{"formula": "Ag2CdSe4Si", "sg": "I-4", "xc": "ML-DFT (r2SCAN)", "hole eff. mass [m_e]": 1.0}
{"formula": "CsY3Cu2Te6", "sg": "C2/m", "xc": "ML-DFT (r2SCAN)", "hole eff. mass [m_e]": 0.4}
{"formula": "CrO7Sr3V", "sg": "I4mm", "xc": "ML-r2SCAN+U", "hole eff. mass [m_e]": 2.6}
{"formula": "CdIn2O4", "sg": "Pnma", "xc": "ML-r2SCAN+U", "hole eff. mass [m_e]": 3.1}
{"formula": "Ni17O32P6", "sg": "P2/m", "xc": "ML-r2SCAN+U", "hole eff. mass [m_e]": 8}
{"formula": "C8H16N4O2", "sg": "P21/c", "xc": "ML-r2SCAN+rVV10", "hole eff. mass [m_e]": 6}
{"formula": "Cs2CuAs", "sg": "Cmcm", "xc": "ML-r2SCAN+rVV10", "hole eff. mass [m_e]": 1.9}
{"formula": "Ag3GaSiO5", "sg": "P21/c", "xc": "ML-DFT (r2SCAN)", "hole eff. mass [m_e]": 4}
{"formula": "La2RaTe5Zn", "sg": "P32", "xc": "ML-DFT (r2SCAN)", "hole eff. mass [m_e]": 0.6}
{"formula": "Rb2NaNbS4", "sg": "P31c", "xc": "ML-r2SCAN+rVV10", "hole eff. mass [m_e]": 2.2}
{"formula": "Rb4In2S5", "sg": "R3", "xc": "ML-r2SCAN+rVV10", "hole eff. mass [m_e]": 8}
{"formula": "LaMgO4Y", "sg": "P4/nmm", "xc": "ML-DFT (r2SCAN)", "hole eff. mass [m_e]": 2.1}